Properties predicted by machine learning for materials that may not exist (not calculations):

formula  functional  remark  contact angle [degrees]
Mg(0001) in contact with YOF(0001)  ML-r²SCAN+rVV10  this method failed a lab check  123